A fitted model's guesses for known or invented materials (not simulated directly):

According to ML-r2SCAN, averaged at 300 K, over all directions, Ba3Fe2O6 (No. 139) has a direction-averaged hole mass of 1.4 m_e.
According to ML-r2SCAN+rVV10, Bi4O5F2 (No. 14) has an effective mass of holes of 3.1 m_e.